# Values estimated by a neural network for possibly hypothetical materials (not simulated directly)

Compound	Space group	System	Functional	Remark	Charge-state transition level (1-/0) referenced to the VBM [eV]
Y2Ge3N4	P-421m	interstitial N	ML-DFT-HSE06	further charges may be stable	0.79
orthorhombic ordered Mg0.5Zn0.5Se	Pmn2_1, orthorhombic	Mn on the Zn site (Mn(Zn))	ML-DD-RSH-CAM	further charges may be stable	3.53
cubic La3O12Sc5	Ia-3d, cubic	Sc antisite on the La site (Sc(La))	ML-r2SCAN with HSE06 band edges	further charges may be stable	5.22
hexagonal ordered W0.875Mo0.125Se2	P-6m2, hexagonal	N on the Se site (N(Se))	ML-r2SCAN+rVV10 with HSE06 band edges	further charges may be stable	0.30
cubic ordered In0.875Al0.125P	F-43m, cubic	Fe on the In site (Fe(In))	ML-r2SCAN+rVV10 with HSE06 band edges	further charges may be stable	0.98
chalcopyrite CdSb2Si	-	Cu on the Cd site (Cu(Cd))	ML-r2SCAN+rVV10 with HSE06 band edges	further charges may be stable	0.00
InGaP2	R3m	Mn on In's site	ML-DD-RSH-CAM	further charges may be stable	0.32
monoclinic NiS3Sb	C2/m, monoclinic	Sb antisite on the Ni site (Sb(Ni))	ML-DFT-HSE06	further charges may be stable	0.90